Estimates, from a fitted model

For each compound: ML-estimated ε_0; ML-estimated band gap [eV]; ML-estimated Debye temperature [K]
Ca2HoNb0.5Ta0.5Ce0.018O6.036 (Fm-3m): 30, 4.06, 475
Li2CaV4O12: 9, 2.84, 422
SiPbSO6: 22, 5.08, 360
Li2MgZrO4: 16, 5.57, 655
Cs2CeP2O8: 7.8, 2.71, 279
Li6Ca3Ti3Si5O22: 12, 4.50, 643
Ba5Nb2P2S15: 11, 2.43, 228
RbFO3: 5.2, 2.68, 183
TbSiTaO6: 20, 4.57, 466
FeBi2Se4 (Fd-3m): 37, 0.28, 165
NaPr4Mn6Nb3O20: 26, 2.36, 445
CaV0.7W0.3O3: 30, 1.19, 521
Ca0.96Co0.04O: 12, 4.91, 631
MgO9P2V2: 7.7, 1.96, 590
HoTiNbO6 (Pbcn): 25, 3.59, 483
SrFe2Te2O: 14, 0.75, 212
PbTi0.4Sn0.6O3: 690, 3.26, 312
Ti0.99Nd0.01O2 (I4_1/amd): 45, 3.22, 601
ErSr3Ta3O12: 28, 4.51, 401
Pb2CaTeO6: 40, 2.88, 325
LaCrCl6: 7.6, 2.96, 227
Rb3K6Mn4O16: 9, 1.09, 243
Ni3MoO6: 12, 2.06, 487
CeAs5O14: 9, 4.11, 373
NaPrHfO4: 21, 5.13, 404
Ca4Mg2Te2PdS13: 12, 1.78, 286
Ca4NaB3N6 (Im-3m): 14, 3.47, 535
Li5InS4: 9, 3.60, 373
Eu3CrO7: 17, 1.92, 364
Ba2.7Sr0.3V2ZnO9: 17, 3.20, 355
Nd2Co4P2O13: 12, 2.83, 439
Ca0.8Zn0.2O: 13, 5.29, 562